Estimates for ideal, clean interfaces

cubic titanium carbide (100) grown on orthorhombic copper zinc silicon sulfide (010) / surrogate r2SCAN+rVV10 (remark: this method failed a lab check: work of separation) / interface separation energy 0.8 J/m^2